Formula; Method; Remark; E_form [eV/atom]
a-P₀.₅₁Zn₀.₄₉O₁.₇₆; ML-r²SCAN+rVV10; a learned potential made the glass; -2.19